Estimated by a model fitted to DFT

Q: What does ML-predicted HSE06 give for interstitial Ni complexed with Pt incorporated on the Si sublattice in 4H-silicon carbide (remark: shallow levels aren't counted)?
A: The transition level above valence band (+2/+1) is 0.08 eV.

Task: estimate the estimated HSE06 result for W incorporated on the Al sublattice complexed with Ge incorporated on the Al sublattice in α-aluminum oxide (R3̄c) (remark: shallow levels aren't counted).
Answer: transition level above valence band (+2/+1) 4.79 eV

Task: estimate the surrogate HSE06 result for P incorporated on the O sublattice complexed with Al incorporated on the In sublattice in IGZO (P2/m) (an ordered alloy) (remark: shallow levels aren't counted).
Answer: transition level above valence band (0/-1) 2.22 eV

Task: estimate the ML-predicted HSE06 result for Si incorporated on the Hf sublattice complexed with Mo incorporated on the Hf sublattice in hafnia (Pca2₁) (remark: shallow levels aren't counted).
Answer: transition level above valence band (-1/-2) 4.98 eV

Task: estimate the ML-predicted HSE06 result for the O self-interstitial complexed with interstitial Mn in HZO (Pc) (an ordered alloy) (remark: shallow levels aren't counted).
Answer: transition level above valence band (+4/+3) 1.24 eV

Task: estimate the surrogate HSE06 result for interstitial K complexed with Mg incorporated on the Si sublattice in β-silicon nitride (P6₃/m) (remark: shallow levels aren't counted).
Answer: transition level above valence band (+1/0) 0.29 eV

Q: What does surrogate HSE06 give for interstitial N complexed with Be incorporated on the La sublattice in rhombohedral LAO (R3̄c) (remark: shallow levels aren't counted)?
A: The transition level above valence band (+4/+3) is 0.45 eV.

Task: estimate the ML-estimated HSE06 result for Sb on Si's site next to interstitial Cu in diamond cubic Si (Fd-3m) (remark: shallow levels aren't counted).
Answer: transition level above valence band (+1/0) 0.89 eV

Task: estimate the ML-estimated HSE06 result for F incorporated on the O sublattice complexed with Cd incorporated on the Zr sublattice in monoclinic zirconium dioxide (remark: shallow levels aren't counted).
Answer: transition level above valence band (+1/0) 0.92 eV

Q: What does estimated HSE06 give for a Mn substitutional complexed with a Ge substitutional in diamond (carbon) (remark: shallow levels aren't counted)?
A: The transition level above valence band (0/-1) is 4.33 eV.

Q: What does surrogate HSE06 give for interstitial Cl complexed with P incorporated on the O sublattice in beta-gallium(III) oxide (C2/m) (remark: shallow levels aren't counted)?
A: The transition level above valence band (+6/+4) is 0.93 eV.

Task: estimate the ML-predicted HSE06 result for Na incorporated on the Ga sublattice complexed with Ca incorporated on the Ga sublattice in gallium(III) nitride (remark: shallow levels aren't counted).
Answer: transition level above valence band (-2/-3) 1.92 eV

Q: What does surrogate HSE06 give for C incorporated on the O sublattice complexed with As incorporated on the O sublattice in zinc(II) oxide (remark: shallow levels aren't counted)?
A: The transition level above valence band (+3/+2) is 0.85 eV.

Task: estimate the surrogate HSE06 result for Sr on Si's site next to a vacancy of Si in Si2N2O (Cmc21) (remark: shallow levels aren't counted).
Answer: transition level above valence band (-5/-6) 5.13 eV

Task: estimate the ML-estimated HSE06 result for Br incorporated on the O sublattice complexed with Ba incorporated on the Mg sublattice in magnesia (remark: shallow levels aren't counted).
Answer: transition level above valence band (+2/+1) 0.45 eV

Task: estimate the ML-estimated HSE06 result for Al on In's site next to interstitial Be in zinc-blende InP (F-43m) (remark: shallow levels aren't counted).
Answer: transition level above valence band (+2/0) 1.31 eV